Sr3Hf3Ga6Bi7 (space group P-3m1) by ML-r²SCAN+rVV10 => predicted energy band gap 0.0 eV
tetragonal BaSr₂IF₅ (space group #129) by ML-DFT (r2SCAN) => predicted energy band gap 4.8 eV
SrGa4O7 (space group C2/c) by ML-DFT (r2SCAN) => predicted energy band gap 3.2 eV
Rb7NbAs4 (space group Pmn21) by ML-r²SCAN+rVV10 => predicted energy band gap 1.2 eV